Estimates, from a fitted model

For each compound: ML-estimated energy gap [electronvolts]; ML-estimated incompressibility [GPa]; ML-estimated Debye θ [kelvins]
Lu0.06Y0.94NbO4 = 4.7, 168, 471
RbV4Ag11O16 = 2.1, 66, 207
Tl2Sn0.51Si0.49Se3 (Pnma) = 1.3, 20.4, 124
ZnSb2Se4 = 1.1, 28.0, 173
MnNa2O6Si2 = 4.8, 72, 496
K2PtBr2I2O4 = 2.0, 19.8, 148
HgTe0.92Au0.08 (F-43m) = 0.49, 42.1, 129
Rb2LiSbO4 = 4.1, 41.9, 261